Surrogate-model predictions (not first-principles results).

We ran ML-r2SCAN+U on MnCaDy2O6 in P2_1/c, No. 14 and found that its Debye temperature θD from the average phonon frequency is 659 K.
When Au2ZnO4 in I4_1/amd, No. 141 is calculated with ML-r2SCAN meta-GGA, the Debye temperature θD from the average phonon frequency is 640 K.
We ran ML-r2SCAN+U on MnNiTb2O6 in P2_1/c, No. 14 and found that its Debye temperature θD from the average phonon frequency is 672 K.
When TiVP2O8 in P1, No. 1 is calculated with ML-r2SCAN+U, the Debye temperature θD from the average phonon frequency is 952 K.
We ran ML-r2SCAN+rVV10 on PH4ReO4 in I4_1/a, No. 88 and found that its Debye temperature θD from the average phonon frequency is 1643 K.
When Pd10Ni15Co3O2 in Cmmm, No. 65 is calculated with ML-r2SCAN meta-GGA, the Debye temperature θD from the average phonon frequency is 366 K.
We ran ML-r2SCAN+rVV10 on BaSe in Fm-3m, No. 225 and found that its Debye temperature θD from the average phonon frequency is 186 K.
When Sc2MgO4 in Imma, No. 74 is calculated with ML-r2SCAN meta-GGA, the Debye temperature θD from the average phonon frequency is 735 K.
When InAgGeTe4 in I-4, No. 82 is calculated with ML-r2SCAN+rVV10, the Debye temperature θD from the average phonon frequency is 214 K.
When TcGa2Ba3As5 in P2_1, No. 4 is calculated with ML-r2SCAN+rVV10, the Debye temperature θD from the average phonon frequency is 255 K.
We ran ML-r2SCAN meta-GGA on olivine-type LuNaSiO4 and found that its Debye temperature θD from the average phonon frequency is 786 K.
When Hf2NiSe4 in Cm, No. 8 is calculated with ML-r2SCAN meta-GGA, the Debye temperature θD from the average phonon frequency is 288 K.
When ZnEuSbF in P4/nmm, No. 129 is calculated with ML-r2SCAN meta-GGA, the Debye temperature θD from the average phonon frequency is 261 K.
When ZrFeLaCaO6 in Pc, No. 7 is calculated with ML-r2SCAN+U, the Debye temperature θD from the average phonon frequency is 605 K.
We ran ML-r2SCAN meta-GGA on YbTlFr2F6 in P-31m, No. 162 and found that its Debye temperature θD from the average phonon frequency is 296 K.
When ZrSnS3 in Pnma is calculated with ML-r2SCAN+rVV10, the Debye temperature θD from the average phonon frequency is 366 K.